A fitted model's guesses for real and hypothetical materials (not simulated directly)

rhombohedral CdNi₄O₈ (No. 166)
functional: ML-HSE06
magnetisation: 0.006 T

rhombohedral GaAlV₂O₆ (No. 146)
functional: ML-r2SCAN+U+rVV10
magnetisation: 0.201 T

orthorhombic Fe₃Pd₃W₂ (No. 47)
functional: ML-r2SCAN
magnetisation: 0.303 T

rhombohedral Sr₄ThNp₃N₈ (No. 166)
functional: ML-r2SCAN
magnetisation: 0.422 T